Surrogate-model predictions

formula & theory & remark & W_sep [J/m2] \\
\hline
interface between Pt₃Sn(111) and anti-rutile-type Ti₂N(110) & ML-estimated r2SCAN+rVV10 & this method has passed no lab check, and failed one on pairs that react & 3.9 \\
I4/mmm Ba₂ZrO₄(001)/P2₁3 RuSi(100) & ML-estimated r2SCAN+rVV10 & - & 1.1 \\
P6₃/mmc Re(0001)/R3̄m Bi(011̄2) & ML-estimated r2SCAN+rVV10 & - & 2.5 \\
I4/mmm In(101)/R3̄ CrGeTe₃(0001) & ML-estimated r2SCAN+rVV10 & this method failed a lab check: work of separation & 0.4 \\
P6/mmm NbB2(10-11) on Cmcm CaAg(010) & ML-estimated r2SCAN+rVV10 & - & 1.9 \\
Pnma Fe₃C(110)/P6₃/mmc Tc(0001) & ML-estimated r2SCAN+rVV10 & - & 4.8 \\
Fm3̄m ZrO₂(110)/Imma BaPbO₃(121) & ML-estimated r2SCAN+rVV10 & - & 2 \\
interface between Nb(110) and rhombohedral perovskite-type LaAlO₃(112̄0) & ML-estimated r2SCAN+rVV10 & this method failed a lab check: a work of adhesion's change between two substrates & 2 \\
Fd3̄m Ge(100)/I4̄2d AgGaS₂(101) & ML-estimated r2SCAN+rVV10 & - & 1 \\
R3̄m Sb(0001)/P6/mmm MgB₂(101̄1) & ML-estimated r2SCAN+rVV10 & - & 0.8 \\
Im-3m Fe(110) on Pm-3n Nb3Sn(100) & ML-estimated r2SCAN+rVV10 & - & 3.9 \\
interface between Li(110) and rhombohedral oxyfluoride-type YOF(0001) & ML-estimated r2SCAN+rVV10 & this method failed a lab check: a work of adhesion's change between two substrates & 0.7 \\
Fd3̄m YRh₂(100)/Fm3̄m CaO(100) & ML-estimated r2SCAN+rVV10 & this method failed a lab check: work of separation & 1.1 \\
Fd3̄m Ti₂C(100)/Pm3̄m FeCo(110) & ML-estimated r2SCAN+rVV10 & - & 3.8 \\
C2/m CoGe(001) on Fm-3m VH2(111) & ML-estimated r2SCAN+rVV10 & - & 2.8 \\
P6/mmm YSi2(11-20) on Fm-3m Ir2P(111) & ML-estimated r2SCAN+rVV10 & - & 3.4 \\